Estimates, from a fitted model

# ML-estimated Debye temperature [K]; ML-estimated bulk modulus [GPa]; ML-estimated volume per atom [Å³]; ML-estimated linear thermal expansion coefficient [ppm/K]; ML-estimated coefficient of thermal conductivity [W m⁻¹ K⁻¹]
Cu2.7Ag0.3SbSe4: 230 61 23 9.5 1.64
As2HoPt2: 220 135 17.9 12.9 13.3
MgCd6AgAs5: 200 58 24 12.0 1.32
Er2Si4W3: 390 179 16.4 8.2 7.4
As8Ag6O4N2W: 190 52 18.3 16.6 0.69
Yb2NiGe3: 260 89 19.0 14.0 9.4
Pb0.9Bi0.1: 98 40.5 30 26.2 10.3
NiS1.63Se0.37: 380 86 15.9 11.7 4.31
NaAl0.98SiGa0.014: 380 41.6 21 21.7 4.11
Eu5Bi5Ga4: 170 40.3 30 16.6 1.43
AgIr2Ge: 230 218 14.7 10.3 22.1
Fe2AlC: 550 180 10.5 10.9 17.9
Sr2CrAs3: 230 49.0 25 14.6 1.60
BiSb: 150 37.0 33 12.2 10.5
Tm3Ni19B10: 470 204 10.3 10.5 21.1
Rh3O4: 460 233 10.6 6.6 16.1
Ir4Pd7As6: 240 179 15.1 12.2 9.9
Ce3Mn4P24W2: 480 110 16.1 9.9 4.62
Dy0.95Er0.05GaPt: 230 121 19.3 12.3 13.5
Ni2Sb: 320 149 14.1 14.2 30.3
Fe(NaO)2: 400 56 13.4 21.4 3.27
ScAs2Ru3: 360 191 15.0 10.3 9.0
Ti2Au: 310 144 16.8 11.2 28.7
Ni0.95Pt0.05PSe3: 190 33.2 21 13.1 4.99
trigonal ZnSiTeO6 [P-31c]: 510 150 10.4 7.9 5.1
LaCrIn3: 210 65 24 13.8 9.9
YSbO: 270 77 20 14.9 16.6
MoAlGdV: 290 105 18.5 9.1 13.4
Co0.08RhIn [P213]: 280 165 16.3 12.8 28.7
Zr3Ni7: 370 163 13.8 11.1 10.6
BaNb2ZnO7: 390 102 13.3 10.9 1.15
SMgBi: 190 38.6 25 14.9 2.38